Estimated by a model fitted to DFT

We ran surrogate HSE06 on H at an interstitial site and La at a site normally held by Zn on neighbouring sites in zinc-blende ZnSe (F-43m) and found that its binding energy (positive if they attract) (La_Zn(+1) + H_i(+1) → La_Zn–H_i(+2)) is -0.17 eV.